Estimates, from a fitted model

# ML-estimated ΔH_f [eV/atom]; ML-estimated thermal conductivity [W/m·K]; ML-estimated highest optical phonon frequency [cm⁻¹]; ML-estimated melting point [K]
TiIr3O6 = -1.4 9 710 1789
Sr6ZrO8 [Fm-3m] = -3.3 2.7 550 2446
BrCl5 = -0.14 1.0 480 189
Cs0.72Rb0.28SnI3 [Pnma] = -1.0 0.26 130 654
RuNa8O6 = -1.5 3.2 540 1152
Rh8Cu = 0.01 110 250 1896
Pt3P2 [P42/mnm, No. 136] = -0.49 27 440 1343
Al0.3Zr0.3F3.7 [Pm-3m, No. 221] = -2.4 1.9 850 382
Er3Ga2 = -0.61 3.3 190 1505
Co2N6 = 0.52 21 1700 845
In2Y = -0.56 16 180 1468
Be2SiTe4 [R-3, No. 148] = -0.36 4.4 540 1210
RuRb2Br6 = -1.2 0.58 240 759
Ru2MnO6 = -1.3 11 730 1623
Ti8Ba3S3O22 = -2.9 1.8 980 1511
DyRh4Cd = -0.42 19 260 1815
K2Si3O7 = -3.0 2.7 1100 1349
MoC = -0.19 130 590 2913
AlNbV = -0.27 12 400 1824
Al3CaH11 = -0.17 4.7 1900 655
Li3Si5 = -0.17 6.2 460 1115
Sn2PdS4 = -0.54 1.9 340 1040
Y2.81Hf0.19Co5O12 = -2.4 6.2 720 2024
cadmium monochloride = -1.0 1.3 230 684